These calculated values have been blurred a little, so none is exact

With approximate HSE06, we obtain for N substituting for O next to the La_Hf substitutional defect in polar orthorhombic HfO2 (Pca21) (remark: La_Hf–N_O(+4) has rearranged away from the named sites; La_Hf–N_O(+4) may not be converged; the host may rearrange around La_Hf(+2); the host may rearrange around N_O(+7); N_O(+7) may not be converged) a binding energy for E_F pinned at the host's own trapped hole's level of 0.14 eV.
With approximate HSE06, we obtain for the +6 state of the interstitial W atom in In2O3 (Ia-3) (bixbyite) (remark: r2SCAN's barrier changed by -1.14 eV from the smaller supercell to the larger, so it may not be converged in the cell's size; In r2SCAN a form with the displaced host atom further from the guest, or the host further rearranged, lies up to 1.2 eV below the lowest compact form) a migration energy (in all three dimensions) of 2.19 eV.
Calculations on interstitial P with charge +3 in SiC (F-43m) (3C) with approximate HSE06 (remark: In r2SCAN a form with the displaced host atom further from the guest, or the host further rearranged, lies up to 0.5 eV below the lowest compact form) yield an energy barrier for diffusion (excluding formation) (in all three dimensions) of 2.41 eV.
Calculations on a complex of C on the S sublattice and Ta at a site normally held by W at nearest-neighbour separation in bulk 2H-WS2 with approximate HSE06 yield an equilibrium binding energy at mid-gap of -0.24 eV.